Estimated by a model fitted to DFT

Q: What does ML-estimated r²SCAN+rVV10 give for ScGe(001) (Cmcm) on top of MoO₃(100) (Pnma) (remark: this method failed a lab check: work of separation)?
A: The work of separation W_sep is 1.67 J m⁻².

Task: estimate the ML-estimated r²SCAN+rVV10 result for YGe(010) (Cmcm) on top of Fe₃C(010) (Pnma).
Answer: work of separation W_sep 3.24 J m⁻²

Task: estimate the ML-estimated r²SCAN+rVV10 result for Sn(100) on BN(0001) (layered boron nitride structure) (remark: this method failed its lab check).
Answer: work of separation W_sep 0.31 J m⁻²

Q: What does ML-estimated r²SCAN+rVV10 give for Pm-3m LuMg(110) on I4/mmm Sm2O2Te(103) (remark: this method failed a lab check: work of separation)?
A: The work of separation W_sep is 1.65 J m⁻².

Q: What does ML-estimated r²SCAN+rVV10 give for Nd₂O₂Se(0001) (P3̄m1) on top of AgGaSe₂(110) (I4̄2d)?
A: The work of separation W_sep is 0.55 J m⁻².

Q: What does ML-estimated r²SCAN+rVV10 give for MoO₂(101̄) (P2₁/c) on top of Th(111) (Fm3̄m)?
A: The work of separation W_sep is 3.5 J m⁻².

Task: estimate the ML-estimated r²SCAN+rVV10 result for Im-3m Li(100) on Fd-3m LaMg2(110).
Answer: work of separation W_sep 1.28 J m⁻²

Q: What does ML-estimated r²SCAN+rVV10 give for Cu₃Al(100) (Pmmn) on top of BaS₃(100) (P4̄2₁m) (remark: this method failed a lab check: work of separation)?
A: The work of separation W_sep is 1.54 J m⁻².

Task: estimate the ML-estimated r²SCAN+rVV10 result for ZrTe₅(010) (Cmcm) on top of La₂O₃(011̄1) (P3̄m1) (remark: this method failed a lab check: work of separation).
Answer: work of separation W_sep 0.4 J m⁻²

Q: What does ML-estimated r²SCAN+rVV10 give for P63/mmc Cd(0001) on Cmcm TiSi2(010)?
A: The work of separation W_sep is 1.84 J m⁻².

Task: estimate the ML-estimated r²SCAN+rVV10 result for Ti(0001) (P6₃/mmc) on top of Si₂N₂O(010) (Cmc2₁) (remark: this method failed a lab check: work of separation).
Answer: work of separation W_sep 3.53 J m⁻²

Q: What does ML-estimated r²SCAN+rVV10 give for YCo₅(0001) (P6/mmm) on top of PdCoO₂(011̄5) (R3̄m)?
A: The work of separation W_sep is 3.01 J m⁻².